Estimates, from a fitted model

Each compound, then its ML-estimated band-gap energy [eV]
Ti0.6Hf0.4P2S6: 1.82
KPPbO4: 4.45
Na2Mn2S3: 2.39
SrLa2ZnO5: 4.75
Ga4GeO7: 4.49
CaAg2Sb0.1Si0.9Se4: 1.70
AgBiTeSe: 0.20
EuSmCuO3: 1.86
Tb4Te(SO)4: 2.07
KBaHf2F11: 8.74
Cd0.1SeZn0.9: 2.52
Rb2ZnGe3O8: 4.95
As4Sn9Se15: 0.89
Na2Zn3SnP4 [I4/mmm, #139]: 1.21
Cs2LiLu0.98Ce0.02Br6: 6.01
NaYbTe2 [R-3m]: 1.49
Sn0.25Si0.75O2: 5.88
Al1.99Ga0.01O3: 8.77
Cs3LaZn3S6: 3.57
CsCuI3: 1.45
In0.38Ga1.62HgSe4: 1.87
ordered In0.875Al0.125P: 1.67
Cs2Pt0.06Pd0.94Br4: 1.85
Cs2NaBiBr6: 2.63
Tb2BaSe4: 2.14
Cu2ZnGeO4: 1.80
Na2Ga2SiS6: 3.64
K0.16Tl1.84Ti3O8: 2.75
NaHoBr4: 5.03
Ge0.84Sn0.16S: 1.49
Sn0.96Si0.04S2 [P4_2/mnm, #136]: 2.19
Ba0.08Cd0.92Se: 1.85